ML estimates for real and hypothetical materials (not first-principles results)

InAs channel with an a-Al2Ti2O7 dielectric by ML-r²SCAN with hybrid band edges (remark: a learned potential made the glass; this method failed a lab check) -> conduction band discontinuity ΔEc (positive if higher in Al2Ti2O7) 2.5 eV
Si3Ge channel with an a-MgO dielectric by ML-r²SCAN with hybrid band edges (remark: a learned potential made the glass; this method failed a lab check) -> conduction band discontinuity ΔEc (positive if higher in MgO) 1.6 eV
4H-SiC channel with an a-Ta0.6In0.4O2.1 dielectric by ML-r²SCAN with hybrid band edges (remark: a learned potential made the glass; this method failed a lab check) -> conduction band discontinuity ΔEc (positive if higher in Ta0.6In0.4O2.1) -0.2 eV
Ge channel with an a-B2Sr2O5 dielectric by ML-r²SCAN with hybrid band edges (remark: a learned potential made the glass; this method failed a lab check) -> conduction band discontinuity ΔEc (positive if higher in B2Sr2O5) 2.9 eV
GaAs channel with an a-Si2Ta2O9 dielectric by ML-r²SCAN with hybrid band edges (remark: a learned potential made the glass; this method failed a lab check) -> conduction band discontinuity ΔEc (positive if higher in Si2Ta2O9) 1.6 eV
Si channel with an a-Ge0.7Ta0.3O2.15 dielectric by ML-r²SCAN with hybrid band edges (remark: a learned potential made the glass; this method failed a lab check) -> conduction band discontinuity ΔEc (positive if higher in Ge0.7Ta0.3O2.15) 0.9 eV
WS2 monolayer channel with an a-Ge0.6Si0.4O2 dielectric by ML-r²SCAN with hybrid band edges (remark: a learned potential made the glass; this method failed a lab check) -> conduction band discontinuity ΔEc (positive if higher in Ge0.6Si0.4O2) 1.2 eV
4H-SiC channel with an a-BNO3 dielectric by ML-r²SCAN with hybrid band edges (remark: a learned potential made the glass; this method failed a lab check) -> conduction band discontinuity ΔEc (positive if higher in BNO3) 2.2 eV
4H-SiC channel with an a-Y0.6N0.4O1.5 dielectric by ML-r²SCAN with hybrid band edges (remark: a learned potential made the glass; this method failed a lab check) -> conduction band discontinuity ΔEc (positive if higher in Y0.6N0.4O1.5) 0.1 eV
GaP channel with an a-Ge2Nb2O9 dielectric by ML-r²SCAN with hybrid band edges (remark: a learned potential made the glass; this method failed a lab check) -> conduction band discontinuity ΔEc (positive if higher in Ge2Nb2O9) 0.5 eV
4H-SiC channel with an a-Hf0.8Ge0.2O1.22N0.52 dielectric by ML-r²SCAN with hybrid band edges (remark: a learned potential made the glass; this method failed a lab check) -> conduction band discontinuity ΔEc (positive if higher in Hf0.8Ge0.2O1.22N0.52) 0.3 eV
4H-SiC channel with an a-Al0.8Sm0.2O1.5 dielectric by ML-r²SCAN with hybrid band edges (remark: a learned potential made the glass; this method failed a lab check; 4f levels left out) -> conduction band discontinuity ΔEc (positive if higher in Al0.8Sm0.2O1.5) 0.9 eV
amorphous Hf0.7B0.3O1.85 on 4H-SiC by ML-r²SCAN with hybrid band edges (remark: a learned potential made the glass; this method failed a lab check) -> conduction band discontinuity ΔEc (positive if higher in Hf0.7B0.3O1.85) 1.3 eV
amorphous Zr0.7Nb0.3O1.31N0.56 on 4H-SiC by ML-r²SCAN with hybrid band edges (remark: a learned potential made the glass; this method failed a lab check) -> conduction band discontinuity ΔEc (positive if higher in Zr0.7Nb0.3O1.31N0.56) -0.7 eV
GaN channel with an a-Ho0.7Zr0.3ON0.43 dielectric by ML-r²SCAN with hybrid band edges (remark: a learned potential made the glass; this method failed a lab check; 4f levels left out) -> conduction band discontinuity ΔEc (positive if higher in Ho0.7Zr0.3O1N0.43) 1.0 eV
GaAs channel with an a-ZrZnO3 dielectric by ML-r²SCAN with hybrid band edges (remark: a learned potential made the glass; this method failed a lab check) -> conduction band discontinuity ΔEc (positive if higher in ZrZnO3) 1.2 eV
GaN channel with an a-N0.8Sc0.2O2.3 dielectric by ML-r²SCAN with hybrid band edges (remark: a learned potential made the glass; this method failed a lab check) -> conduction band discontinuity ΔEc (positive if higher in N0.8Sc0.2O2.3) 2.6 eV
GaN channel with an a-Nb0.8Si0.2N1.07 dielectric by ML-r²SCAN with hybrid band edges (remark: a learned potential made the glass; this method failed a lab check) -> conduction band discontinuity ΔEc (positive if higher in Nb0.8Si0.2N1.07) 0.2 eV
GaAs channel with an a-Ge0.8Hf0.2O2 dielectric by ML-r²SCAN with hybrid band edges (remark: a learned potential made the glass; this method failed a lab check) -> conduction band discontinuity ΔEc (positive if higher in Ge0.8Hf0.2O2) 1.1 eV
4H-SiC channel with an a-Sn0.6Ta0.4O2.2 dielectric by ML-r²SCAN with hybrid band edges (remark: a learned potential made the glass; this method failed a lab check) -> conduction band discontinuity ΔEc (positive if higher in Sn0.6Ta0.4O2.2) -0.8 eV
GaAs channel with an a-Nb0.7Ti0.3O2.35 dielectric by ML-r²SCAN with hybrid band edges (remark: a learned potential made the glass; this method failed a lab check) -> conduction band discontinuity ΔEc (positive if higher in Nb0.7Ti0.3O2.35) 0.6 eV
amorphous Ga0.6Ti0.4O1.24N0.31 on InP by ML-r²SCAN with hybrid band edges (remark: a learned potential made the glass; this method failed a lab check) -> conduction band discontinuity ΔEc (positive if higher in Ga0.6Ti0.4O1.24N0.31) 1.4 eV
amorphous Ca0.6Ti0.4O1.2N0.13 on 4H-SiC by ML-r²SCAN with hybrid band edges (remark: a learned potential made the glass; this method failed a lab check) -> conduction band discontinuity ΔEc (positive if higher in Ca0.6Ti0.4O1.2N0.13) -0.2 eV
amorphous Pr0.7Zr0.3O1N0.43 on 4H-SiC by ML-r²SCAN with hybrid band edges (remark: a learned potential made the glass; this method failed a lab check; 4f levels left out) -> conduction band discontinuity ΔEc (positive if higher in Pr0.7Zr0.3O1N0.43) -0.2 eV